Within ML-r2SCAN meta-GGA, B2 Fe1 Gd1 Ir2 (I4/mmm, no. 139) is found to have a resistivity–mean free path product along the best axis of 17.2 ×10⁻¹⁶ Ω m².